To the reader: each result here is what a machine-learned model estimates the named functional would give, not a calculation or measurement. Some random noise has been added.

[ML-r2SCAN] The minimum segregation energy (interface minus semiconductor interior, at the most favourable site) for one Cl atom in an interstitial position at the boundary between Si(110) and a film of IrGa (remark: an idealized interface) is -3.33 eV.
The ML-r2SCAN functional places the segregation energy (minimum dopant energy over interface sites minus its energy within the semiconductor) for the Mo interstitial at the Si(001) face beneath a layer of amorphous Al2Hf2O7 (remark: an idealized interface; a learned potential made the glass) at -0.1 eV.
In ML-r2SCAN+rVV10, the interfacial work of separation (both surfaces relaxed, impurity retained by the one that binds it more strongly) associated with the Ta(110)/Al-ended Ti2AlN(0001) (211 MAX structure) boundary decorated with 2.6 atoms/nm² of B (remark: this method has passed no lab check, and failed one on pairs that react) is 4.35 J/m2.
The short answer is that the ML-HSE06 interstitial binding energy (relative to the existing neutral cluster and a distant neutral interstitial, positive if bound) for one Ag atom in an interstitial position attached to a single As2V defect in germanium is 3.27 eV.
We consider Cu(111) on lithium metasilicate-type Li2SiO3(100) with 6.7 B atoms per square nanometre where the two meet (remark: not checked against measurements), for which the ML-r2SCAN work of separation after relaxation is 0.85 J/m².
We report the ML-HSE06 neutral binding energy (referenced to the two isolated neutral defects, positive if pairing is favoured) for an interstitial Ni atom directly beside La on the In sublattice in In0.5Ga0.5As, with In and Ga in alternate (001) planes (the real alloy is mostly random) as 0.4 eV.
Turning to a substitutional Ge atom placed at the TiPt3 (relaxed from COD 1539263)-on-Si(111) interface (remark: an idealized interface), the ML-r2SCAN minimum segregation energy (interface minus semiconductor interior, at the most favourable site) amounts to -0.2 eV.
We consider B at a site normally held by Y as a nearest neighbour of Sc substituting for Y in bixbyite Y2O3, for which the ML-HSE06 pair binding energy (neutral charge states, negative if unbound) is 0.2 eV.
Note that the ML-r2SCAN dopant segregation energy (best interface site relative to the semiconductor interior, negative if the interface is preferred) for a single As atom replacing Si at the interface that Si(110) forms with HfN (remark: an idealized interface) is -1.5 eV.
ML-r2SCAN+rVV10 relaxed adhesion energy (work per area to split the interface, minimized over which surface keeps the impurity) for Co-ended CoSi(111) (FeSi structure) covered first with 6.8 B atoms per square nanometre and then with Sn(100) (remark: this method has passed no lab check, and failed one on pairs that react): 1.5 J/m2.
The short answer is that the ML-HSE06 pairwise binding energy for a defect pair in Si with one Ti atom in place of a host Si atom next to one Co atom in an interstitial position (remark: all defects neutral) is 1.0 eV.
Here the sequential binding energy (energy with which the preformed neutral cluster holds one further neutral interstitial) for the vacancy-dopant cluster P3V in Ge with interstitial O attached is given by ML-HSE06 as about 1.41 eV.
The ML-HSE06 data give the pairwise binding energy for a pair of adjacent defects in hafnon, HfSiO4 comprising the V_O defect and P on the Si sublattice (remark: all defects neutral) as 1.4 eV.
Here the energy of segregation (dopant at the optimal interface site minus dopant in the semiconductor) for the As_Si substitutional defect located at the Si(001)/amorphous Y0.6B0.4O1.5 boundary (remark: an idealized interface; a learned potential made the glass) is given by ML-r2SCAN as -0.6 eV.
The ML-r2SCAN segregation energy (best interface site versus semiconductor bulk, negative values favour pile-up) for an interface between VIr3 and Ge(001) containing substitutional Se on the Ge site (remark: an idealized interface) is -1.81 eV.
If you need the interfacial segregation energy (energy at the preferred interface site, taking the semiconductor interior as zero) for Mo3Si on Ge(110) with N occupying one Ge site at the interface (remark: an idealized interface), ML-r2SCAN gives -2.23 eV.
The complex binding energy (sum of the two neutral formation energies minus that of the neutral pair) obtained with ML-HSE06 for a single C atom replacing Se adjacent to the Hf adatom in monolayer MoSe2 is 1.8 eV.
